{"compound": "SrMgF₄ (strontium magnesium tetrafluoride)", "space_group": "Cmc2₁", "system": "Au replacing Mg (AuMg)", "method": "ML-HSE06", "remark": "further charges may be stable", "trap level Et − Ev (+/0) [eV]": 3.55}
{"compound": "Al₃Hf₂Si₂", "space_group": "C2/m", "method": "ML-r²SCAN", "B0 [GPa]": 126}
{"compound": "IrSn₂ contact to Si (100), with C segregated at the interface", "method": "ML-r2SCAN with HSE06 band edges", "remark": "this method failed a lab check", "ΦBn [eV]": 0.69}
{"compound": "Au₆Ga₁₀Zn₅S₄", "space_group": "Fm-3m", "method": "ML-r²SCAN", "rigidity modulus [GPa]": 25.3}
{"compound": "Sc3Ir2", "space_group": "I4/mmm", "method": "ML-r2SCAN+rVV10", "estimated band-gap energy [eV]": 0.00}
{"compound": "single-layer BiOCl on a Sn (100) electrode", "method": "ML-r2SCAN+rVV10 with HSE06 band edges", "remark": "this method failed a lab check", "ΦBn [eV]": -0.23}
{"compound": "monolayer BiOCl on 1T-TaSe2", "method": "ML-r2SCAN+rVV10", "unrelaxed separation energy per unit area [J m-2]": 0.23}
{"compound": "VInF₃", "space_group": "Pm-3m", "method": "ML-r2SCAN+U", "average electron effective mass [m_0]": 0.48}
{"compound": "Mn₄W₅C₃", "space_group": "R3m", "system": "(10-11) facet", "method": "ML-r²SCAN", "surface energy [J m-2]": 2.66}
{"compound": "Ta₃Ca₂KO₁₀", "space_group": "P4/mmm", "system": "(001) facet", "method": "ML-r²SCAN", "IP [eV]": 5.25}
{"compound": "Cu3Pt7", "space_group": "C2/m", "system": "(100) surface", "method": "ML-r²SCAN", "surface energy [J m-2]": 1.88}
{"compound": "Cu₉Tc₇", "space_group": "I4/mmm", "system": "(111) facet", "method": "ML-r²SCAN", "work function Φ [eV]": 4.63}
{"compound": "As₇₂Ga₉Se₁₂Te₇ glass", "method": "ML-r2SCAN+D3", "remark": "a learned potential made the glass", "energy of formation [eV/atom]": -0.01}
{"compound": "LaAlGeTe4", "space_group": "I-4", "system": "temperature: 300", "method": "ML-r2SCAN+rVV10", "direction-averaged phonon thermal conductivity of the isotopically pure crystal at 300 K from the Boltzmann transport equation with r2SCAN [W/mK]": 0.66}
{"compound": "W₂TbTlTe₈", "space_group": "C2/c", "system": "(22-1) facet", "method": "ML-r2SCAN+rVV10", "remark": "4f levels left out", "IP [eV]": 4.91}
{"compound": "Ir₂TlBa₄RbO₁₂", "space_group": "R-3m", "method": "ML-r²SCAN", "rigidity modulus [GPa]": 37.0}
{"compound": "Pm-3m SrTiO3(110) on P-3m1 Ge2Sb2Te5(0001)", "method": "ML-r2SCAN+rVV10", "remark": "this method failed a lab check", "interface separation energy [J m-2]": 0.32}
{"compound": "CuNi₁₂Ge₃", "space_group": "P4/mmm", "system": "(101) facet", "method": "ML-BEEF-vdW, on RPBE's structures", "adsorption energy ΔE_ads of CO calculated with the BEEF-vdW functional [eV]": -1.89}
{"compound": "amorphous Al39In29Sn21Zn11 oxide", "method": "ML-r2SCAN+rVV10", "remark": "a learned potential made the glass", "formation energy E_f [eV/atom]": -2.29}
{"compound": "Au₃In contact to Ga₂AsP (001)", "method": "ML-r²SCAN", "γ_int [J m-2]": 0.49}
{"compound": "LaAlZn3Te3O3", "space_group": "R3m", "system": "at 300 K", "method": "ML-r²SCAN", "isotopically pure κph [W/mK]": 5.1}
{"compound": "non-crystalline Fe₄₈Ni₂₉B₁₂P₁₁", "method": "ML-r²SCAN", "remark": "a learned potential made the glass", "density ρ [g/cm³]": 7.49}
{"compound": "Ca₆N₂Se₃", "space_group": "R-3c", "method": "ML-r²SCAN", "formation enthalpy [eV/atom]": -1.72}
{"compound": "PtNi₆Fe", "space_group": "P4/mmm", "method": "ML-HSE06", "estimated band-gap energy [eV]": 0.00}